Machine-learning estimates for possibly hypothetical materials (not simulated directly).

ML-HSE06 + spin-orbit coupling run on interface of GaAs₀.₄₃₇₅Sb₀.₅₆₂₅ with In₀.₁₈₇₅Al₀.₈₁₂₅As₀.₂₅Sb₀.₇₅, (001) orientation, at the in-plane lattice constant of InAs (remark: this method failed a lab check) finished: valence band offset of GaAs₀.₄₃₇₅Sb₀.₅₆₂₅ with respect to In₀.₁₈₇₅Al₀.₈₁₂₅As₀.₂₅Sb₀.₇₅ = 0.36 eV
ML-r²SCAN run on Mg3Zr3Zn2Ag8 in Amm2 finished: predicted energy gap = 0.00 eV
ML-PBEsol + spin-orbit coupling run on Dy2Ga6Cu31Ge7 in P-3m1 finished: electrical resistivity at 300 K = 21.5 μΩ·cm
ML-r2SCAN+rVV10 run on glassy Zn₀.₄₄Hf₀.₃₆Sn₀.₁₄Ga₀.₀₆O₁.₅₃ (remark: a learned potential made the glass) finished: formation energy relative to the pure elements = -2.52 eV atom⁻¹